Rough figures, taken from calculations and perturbed at random

SrTiO3 (I4/mcm), He migration by the interstitial mechanism, tetragonal, charge 0 by approximate HSE => migration barrier for 3D diffusion 1.13 eV